formula; theory; remark; electron barrier [eV]
Cr2AlC (10-10) (P63/mmc) deposited on LuNbO4 (22-1) (C2/c), lattice match 3; ML-r2SCAN+rVV10 with HSE06 band edges; this method failed a lab check; 0.95